Machine-learning estimates, not calculations

zinc-blende ZnSe, complex of a Ti_Zn substitution and a Cl_i interstitial
functional: ML-estimated HSE06
remark: shallow levels aren't counted
transition level for 0/-1 relative to the VBM: 1.94 eV

HfSiO4 [I41/amd], W in place of one Hf atom paired with a H_i interstitial
functional: ML-HSE06
association energy for W_Hf(0) + H_i(+1) → W_Hf–H_i(+1): 0.32 eV

MgO [Fm-3m], complex of F on the O site and an extra, interstitial Co atom
functional: surrogate HSE06
remark: shallow levels aren't counted
energy of the +2/+1 transition below the conduction band bottom: 1.75 eV

h-BN [P63/mmc], one Ni atom in an interstitial position as a nearest neighbour of substitutional N on the B site
functional: ML-HSE06
pair binding energy at total charge -1: 2.76 eV

alpha-Al2O3, C on O's site next to Sr on Al's site
functional: estimated HSE06
binding energy (positive if they attract) (C_O(-2) + Sr_Al(-1) → C_O–Sr_Al(-3)): -0.58 eV

3C-SiC, Cl on the C sublattice with the Be interstitial as its nearest neighbour
functional: surrogate HSE06
binding energy of the complex formed via Cl_C(+3) + Be_i(+2) → Cl_C–Be_i(+5): -2.43 eV

zinc-blende AlAs, P substituting for As paired with a F_i interstitial
functional: estimated HSE06
association energy for P_As(0) + F_i(-1) → P_As–F_i(-1): 0.12 eV

bixbyite In2O3, interstitial Ni atom, q = +1
functional: estimated r2SCAN
migration barrier: 0.68 eV

rock-salt TiN, Cu(N) diffusing via V(N)
functional: surrogate r2SCAN
migration energy: 3.35 eV

bixbyite Sc2O3, Cl on O's site next to Sn on Sc's site
functional: ML-predicted HSE06
binding energy of the complex formed via Cl_O(0) + Sn_Sc(-1) → Cl_O–Sn_Sc(-1): 0.64 eV

ZrO2 [P42/nmc], Cl(O) diffusing via V(O) with charge +1, tetragonal
functional: ML-r2SCAN
migration barrier: 2.42 eV

germanium, O_i-O_i complex
functional: ML-predicted HSE06
binding energy for O_i(0) + O_i(0) → O_i–O_i(0): 0.6 eV

monoclinic HfO2, Cd on Hf's site next to Mo on Hf's site
functional: ML-estimated HSE06
remark: shallow levels aren't counted
ε(+2/+1) − E_V: 0.6 eV

wurtzite GaN, extra N atom between lattice sites immediately neighbouring the Cu_i defect
functional: surrogate HSE06
remark: shallow levels aren't counted
transition level above valence band (+1/0): 1.8 eV

wurtzite AlN [P63mc], nearest-neighbour pair of Lu occupying one Al site and the Al monovacancy
functional: estimated HSE06
remark: shallow levels aren't counted
position of the -2/-3 level above the VBM: 2.84 eV

alpha-quartz SiO2, H at an interstitial site directly beside an extra K atom between lattice sites
functional: ML-predicted HSE06
complex binding energy for total charge 0: 1.84 eV

wurtzite ZnO, first-neighbour pair formed by one O atom in an interstitial position and a single C atom replacing O
functional: ML-predicted HSE06
binding energy (positive if they attract) (between neutral defects): 1.03 eV

Si-I, Ag on Si's site next to a vacancy of Si
functional: ML-predicted HSE06
remark: shallow levels aren't counted
ε(-1/-2) above the valence band maximum: 1.1 eV

β-Ga2O3 [C2/m], arsenic at a gallium site paired with a Mn_Ga substitution
functional: ML-predicted HSE06
energy gain upon As_Ga(0) + Mn_Ga(-1) → As_Ga–Mn_Ga(-1): 0.07 eV

bixbyite Y2O3, Ge replacing an Y atom paired with Zn replacing an Y atom
functional: ML-HSE06
charge-conserving binding energy for Ge_Y(-1) + Zn_Y(-1) → Ge_Y–Zn_Y(-2): 0.18 eV

fluorite CeO2, Lu on Ce's site next to interstitial Co
functional: estimated HSE06
binding energy (positive if they attract) (Lu_Ce(-1) + Co_i(+1) → Lu_Ce–Co_i(0)): 0.57 eV

α-quartz GeO2, Cl on O's site next to Ga on Ge's site
functional: ML-predicted HSE06
binding energy (Fermi level at the host's own trapped hole's level): 0.35 eV

W [Im-3m], Lu migration by the vacancy mechanism, bcc, on W's site, paired with a vacancy of W
functional: estimated r2SCAN
migration energy: 2.1 eV

Hf0.5Zr0.5O2 in hafnia's polar orthorhombic form, with Hf and Zr in alternate (001) planes, nearest-neighbour configuration of substitutional Ti on the Zr site and a single Mg atom replacing Hf
functional: ML-predicted HSE06
binding energy associated with Mg_Hf(-2) + Ti_Zr(-1) → Mg_Hf–Ti_Zr(-3): -0.21 eV

zinc-blende InP, single Na atom replacing In in the first coordination shell of Sn substituting for In
functional: surrogate HSE06
remark: shallow levels aren't counted
0/-1 level relative to the VBM: 0.15 eV

wurtzite BeO, B_Be-Co_i pair
functional: ML-estimated HSE06
remark: shallow levels aren't counted
E_C − ε(+4/+3): 9.15 eV

SnO, +2 state of Mn_i, tetragonal
functional: ML-estimated r2SCAN
long-range migration barrier: 0.63 eV

C [Fd-3m], Sn on C's site next to Ti on C's site
functional: ML-predicted HSE06
binding energy in the neutral charge state: -1.03 eV

zinc-blende BAs, Cl on As's site next to Sr on B's site
functional: ML-predicted HSE06
E_B (neutral): 2.31 eV

crystalline InGaZnO4, with Ga and Zn ordered in rows, La_Ga-La_In complex
functional: estimated HSE06
binding energy (positive if they attract) (La_Ga(+1) + La_In(0) → La_Ga–La_In(+1)): 0.14 eV

CaF2 [Fm-3m], migration of interstitial N, fluorite-type, charge 0
functional: ML-r2SCAN
rate-limiting migration barrier: 0.65 eV

hexagonal La2O3, nitrogen atom at an interstitial site next to a nitrogen atom at an interstitial site
functional: ML-HSE06
binding energy for N_i(-1) + N_i(-1) → N_i–N_i(-2): 0.16 eV